crystal, space group, method, surface energy [J/m²]
MnAs2Se4 (0001) surface, "R-3m, #166", ML-r²SCAN+rVV10, 0.15